Crystal, Symmetry, Method, Result
monoclinic NaTaNb2O5F6, C2/c, ML-r2SCAN shifted to the HSE06 gap, α_dir(589 nm) 0.0 per μm
Nb6C5(021)/SrN6(011) interface, -, ML-r2SCAN+rVV10, shortest distance across the interface 2.20 angstrom